Estimates for ideal, clean interfaces

## Im-3m Li(110)/Fm-3m PbS(100) junction
ML-predicted r2SCAN+rVV10 results
remark: this method failed a lab check: work of separation
work of separation: 1.42 J/m²

## P63/mmc V2AlC(0001)/Pm-3m TmIn3(100) junction
ML-predicted r2SCAN+rVV10 results
work of separation: 3.45 J/m²

## Pm-3m BaNbO3(110) on P63/mmc InSe(0001)
ML-predicted r2SCAN+rVV10 results
remark: this method failed a lab check: work of separation
work of separation: 0.44 J/m²

## Fm-3m CsF(110) on Fd-3m Gd2Sn2O7(110)
ML-predicted r2SCAN+rVV10 results
work of separation: 0.68 J/m²

## Pm-3m MgAu(100)/I4/mcm V5Si3(100) junction
ML-predicted r2SCAN+rVV10 results
work of separation: 3.72 J/m²

## C2/m CuAl(001)/P63/mmc Ti3Al(0001) junction
ML-predicted r2SCAN+rVV10 results
work of separation: 3.42 J/m²

## Fd-3m MgCu2(111) on Cmcm NiB(010)
ML-predicted r2SCAN+rVV10 results
work of separation: 2.96 J/m²

## I4/mmm NbPd3(001)/P213 PdGa(100) junction
ML-predicted r2SCAN+rVV10 results
work of separation: 3.33 J/m²

## NiAl(110) on Ca-ended CaTiO3(010) (orthorhombic perovskite structure)
ML-predicted r2SCAN+rVV10 results
remark: this method failed a lab check: a work of adhesion's change between two substrates
work of separation: 0.98 J/m²

## F-43m BeS(100)/R-3c ScBO3(10-14) junction
ML-predicted r2SCAN+rVV10 results
work of separation: 1.09 J/m²

## Pm-3m SrHg(100)/P63/mmc LaSeF(10-10) junction
ML-predicted r2SCAN+rVV10 results
remark: this method failed a lab check: work of separation
work of separation: 0.72 J/m²

## Im-3 IrSb3(110)/P-3m1 CaZn2P2(10-11) junction
ML-predicted r2SCAN+rVV10 results
work of separation: 1.1 J/m²

## Fm-3m LaMg3(111) on Pm-3m NbIr3(111)
ML-predicted r2SCAN+rVV10 results
work of separation: 3.59 J/m²

## P4/nmm LaCuOSe(102) on P-4m2 InGaAs2(100) [zincblende (110)]
ML-predicted r2SCAN+rVV10 results
work of separation: 0.76 J/m²

## Fd-3m HfMo2(110) on Fm-3m Cs2ZrCl6(110)
ML-predicted r2SCAN+rVV10 results
remark: this method failed a lab check: work of separation
work of separation: 0.92 J/m²

## film of La(111) on YF3(111) (β-YF3 type)
ML-predicted r2SCAN+rVV10 results
remark: this method failed a lab check: a work of adhesion's change between two substrates
work of separation: 1.01 J/m²

## Pm-3m ZrIr3(111)/Pnma SrCaGe(001) junction
ML-predicted r2SCAN+rVV10 results
remark: this method failed a lab check: work of separation
work of separation: 2.33 J/m²

## film of Rh(111) on C(110) (diamond structure)
ML-predicted r2SCAN+rVV10 results
remark: this method failed its lab check
work of separation: 5.02 J/m²

## Pm-3m BaZrO3(110)/Im-3 IrAs3(110) junction
ML-predicted r2SCAN+rVV10 results
work of separation: 1.15 J/m²

## Pnma CaZrO3(010)/I-4 ZnGa2Se4(001) junction
ML-predicted r2SCAN+rVV10 results
work of separation: 1.53 J/m²

## Pm-3m NiAl(110)/P63/mmc Hf(10-10) junction
ML-predicted r2SCAN+rVV10 results
work of separation: 3.58 J/m²

## Pna21 CdP2(100)/P-421m BaSe3(001) junction
ML-predicted r2SCAN+rVV10 results
work of separation: 0.89 J/m²

## P4/mmm FeNi(001)/F-43m InP(110) junction
ML-predicted r2SCAN+rVV10 results
remark: this method failed a lab check: work of separation
work of separation: 2.4 J/m²

## Fm-3m Pt(111)/Pm-3m TlCl(100) junction
ML-predicted r2SCAN+rVV10 results
remark: this method failed a lab check: work of separation
work of separation: 0.82 J/m²